Estimates for ideal, clean interfaces

{"compound": "Ag(110) grown on CdF₂(111)", "method": "ML-estimated r2SCAN+rVV10", "remark": "this method failed a lab check: work of separation", "work of separation [J/m2]": 0.73}